Machine-learning estimates, not calculations

| Compound | Space group | System | Theory | Remark | Result |
|---|---|---|---|---|---|
| C | Fd-3m | aluminum at a carbon site paired with chlorine on the carbon site | ML-estimated HSE06 | - | binding energy (positive if they attract) (Al_C(-1) + Cl_C(-1) → Al_C–Cl_C(-2)) 1.15 eV |
| monoclinic HfO2 | - | Mo on Hf's site next to interstitial Cu | ML-HSE06 | - | binding energy of the pair in charge state -2 0.53 eV |
| m-ZrO2 | - | Cu_Zr-Te_O pair | ML-estimated HSE06 | shallow levels aren't counted | charge transition level (-1/-2) below the conduction band minimum 2.27 eV |
| α-quartz SiO2 | - | Zr_Si-C_i pair | ML-estimated HSE06 | - | complex binding energy for total charge -2 1.37 eV |
| theta-Al2O3 | - | one Cl atom in an interstitial position and substitutional Mg on the Al site side by side | ML-estimated HSE06 | - | binding energy (attraction positive) for Mg_Al(-1) + Cl_i(+1) → Mg_Al–Cl_i(0) 1.1 eV |
| c-In2O3 | - | nearest-neighbor pair of an extra, interstitial Fe atom and an In vacancy | ML-estimated HSE06 | shallow levels aren't counted | ε(+2/+1) measured down from the conduction band edge 1.88 eV |
| beta-Si3N4 | P63/m | Sc substituting for Si immediately neighbouring substitutional Be on the Si site | ML-estimated HSE06 | shallow levels aren't counted | (0/-1) level measured from the valence band maximum 0.87 eV |
| zircon, ZrSiO4 | - | Hf on Si's site next to interstitial N | estimated HSE06 | - | binding energy (positive if they attract) (Hf_Si(0) + N_i(-1) → Hf_Si–N_i(-1)) 0.45 eV |
| wurtzite AlN | - | 1NN complex of substitutional Sc on the Al site with Mg substituting for Al | ML-predicted HSE06 | - | pair binding energy at total charge 0 0.04 eV |
| ZB InP | - | Si at an In site paired with an extra, interstitial Cr atom | estimated HSE06 | shallow levels aren't counted | +3/+2 level below the conduction band minimum 1.3 eV |
| 3C-SiC | - | O_C-Mn_i complex | estimated HSE06 | - | energy released by the reaction O_C(0) + Mn_i(0) → O_C–Mn_i(0) 1.64 eV |
| beta-Ga2O3 | C2/m | Br_O substitution next to a Zn_Ga substitution | ML-predicted HSE06 | shallow levels aren't counted | ε(+1/0) referenced to the valence band edge 0.62 eV |
| HfZrO4 | Pc | nearest-neighbor pair of Si in place of one Zr atom and substitutional Al on the Zr sublattice, an ordered alloy | estimated HSE06 | - | binding energy of the complex formed via Al_Zr(+1) + Si_Zr(+1) → Al_Zr–Si_Zr(+2) 0.64 eV |
| GaP | F-43m | +2 state of Se_int, zinc-blende | ML-predicted HSE06 | - | migration barrier 1.46 eV |
| InGaZnO4 | P2/m | Mn_In-Nb_In complex, an ordered alloy | estimated HSE06 | - | neutral-state association energy 0.17 eV |
| quartz-type GeO2 | - | Mn on Ge's site next to Ti on Ge's site | ML-estimated HSE06 | - | binding energy (positive if they attract) (Fermi level at the conduction band's bottom) 0.25 eV |